Machine-learning estimates, not calculations

| crystal | space group | system | method | remark | result |
|---|---|---|---|---|---|
| zinc-blende SiGe | F-43m | interstitial Be next to interstitial C, an ordered alloy | surrogate DFT-HSE06 | shallow levels aren't counted | E(+1/0) - E_VBM 0.07 eV |
| hexagonal La2O3 | P-3m1 | C in an interstitial position paired with N in an interstitial position | estimated DFT-HSE06 | shallow levels aren't counted | E(+7/+6) - E_VBM 0.77 eV |
| c-In2O3 | - | Ga at the In position paired with vanadium in an interstitial position | estimated DFT-HSE06 | shallow levels aren't counted | E(+2/+1) - E_VBM 2.36 eV |
| wurtzite AlN | - | Be at the Al position paired with Na in an interstitial position | ML-DFT-HSE06 | shallow levels aren't counted | E(+1/0) - E_VBM 0.38 eV |
| m-ZrO2 | - | Be in an interstitial position paired with interstitial O | surrogate DFT-HSE06 | shallow levels aren't counted | E(0/-2) - E_VBM 4.82 eV |
| zinc-blende AlAs | - | B at the Al position paired with Se at the As position | ML-DFT-HSE06 | shallow levels aren't counted | E(+1/0) - E_VBM 2.06 eV |
| monoclinic HfO2 | - | Be at the Hf position paired with Zr at the Hf position | ML-DFT-HSE06 | shallow levels aren't counted | E(0/-2) - E_VBM 1.4 eV |
| 4H-SiC | - | S at the C position paired with vanadium at the C position | ML-DFT-HSE06 | shallow levels aren't counted | E(+2/+1) - E_VBM 1.74 eV |
| BN | F-43m | Ga on N's site next to K on B's site | ML-predicted DFT-HSE06 | shallow levels aren't counted | E(+2/+1) - E_VBM 1.07 eV |
| 2H-WS2 | P63/mmc | Cd at the W position paired with Mn in an interstitial position | ML-DFT-HSE06 | shallow levels aren't counted | E(0/-1) - E_VBM 0.59 eV |
| sinoite (Si2N2O) | - | Cu at the Si position paired with Li in an interstitial position | surrogate DFT-HSE06 | shallow levels aren't counted | E(-1/-2) - E_VBM 2.98 eV |
| β-Ga2O3 | - | P at the O position paired with Si at the Ga position | surrogate DFT-HSE06 | shallow levels aren't counted | E(+6/+4) - E_VBM 1.34 eV |
| α-Al2O3 | R-3c | As on Al's site next to a vacancy of Al | ML-DFT-HSE06 | shallow levels aren't counted | E(-1/-3) - E_VBM 5.06 eV |
| diamond-cubic Ge | - | Te substitutional paired with C in an interstitial position | surrogate DFT-HSE06 | shallow levels aren't counted | E(+1/0) - E_VBM 0.47 eV |
| α-quartz SiO2 | P3221 | Sn at the Si position paired with a vacant O site | ML-estimated DFT-HSE06 | shallow levels aren't counted | E(+2/0) - E_VBM 2.13 eV |
| zinc-blende ZnTe | - | N in an interstitial position paired with Na in an interstitial position | estimated DFT-HSE06 | shallow levels aren't counted | E(+1/0) - E_VBM 0.11 eV |
| monoclinic ordered Hf0.5Zr0.5O2 | Pc | Hf-on-O antisite defect paired with S at the O position, compositionally ordered alloy | ML-predicted DFT-HSE06 | shallow levels aren't counted | E(0/-1) - E_VBM 4.89 eV |
| cubic Sc2O3 | Ia-3 | F on O's site next to Ta on Sc's site | ML-predicted DFT-HSE06 | shallow levels aren't counted | E(+3/+2) - E_VBM 4.18 eV |
| cubic Y2O3 | - | P at the Y position paired with Li in an interstitial position | ML-estimated DFT-HSE06 | shallow levels aren't counted | E(+1/-1) - E_VBM 4.31 eV |
| monoclinic InGaZnO4 | P2/m | Mg at the In position paired with vanadium in an interstitial position, compositionally ordered alloy | ML-estimated DFT-HSE06 | shallow levels aren't counted | E(+2/+1) - E_VBM 2.27 eV |
| wurtzite GaN | - | Mo at the Ga position paired with F in an interstitial position | surrogate DFT-HSE06 | shallow levels aren't counted | E(+1/0) - E_VBM 1.96 eV |
| wurtzite ZnO | - | N at the O position paired with Ta at the Zn position | surrogate DFT-HSE06 | shallow levels aren't counted | E(+2/+1) - E_VBM 2.34 eV |
| α-quartz GeO2 | - | Zr at the Ge position paired with H in an interstitial position | surrogate DFT-HSE06 | shallow levels aren't counted | E(+1/-1) - E_VBM 4.55 eV |
| β-Si3N4 | - | Sc at the Si position paired with Zr at the Si position | surrogate DFT-HSE06 | shallow levels aren't counted | E(0/-1) - E_VBM 0.68 eV |